# Neural-network predictions for possibly hypothetical materials

We ran ML-r²SCAN on BeBiKF6 in P21/m, #11 and found that its effective mass of holes is 4.8 m₀.
When ScYSrO4 in I4mm, #107 is calculated with ML-r²SCAN+U, the shear modulus G is 78 GPa.
When the (001) face of LaSi3As5 in P21, #4 (from the bulk band edges) is calculated with ML-r²SCAN, the IP is 4.96 eV.
We ran ML-r²SCAN+rVV10 with HSE06 band edges on In(101) on Cu2O(111) (cuprite structure) and found that its ΦBn is 0.85 eV.
When P-3m1 Zr5Te6(10-11) on Pm-3m LuMg(100) is calculated with ML-r²SCAN+rVV10 (remark: this method failed a lab check), the work of interfacial separation is 1.87 J m⁻².
When Ga2Se2S in Ccc2, #37 is calculated with ML-r²SCAN+rVV10, the E_f is -0.72 eV atom⁻¹.
When gallium interstitial migration in ordered GaSb0.5P0.5 in P-4m2, #115 (ion charge: 3, path: the easiest) is calculated with ML-r²SCAN+rVV10 on a learned potential's paths, the migration barrier is 0.54 eV.
We ran ML-r²SCAN on AgMg4(NbO4)3 in I-42d and found that its CBM effective mass is 2.27 m₀.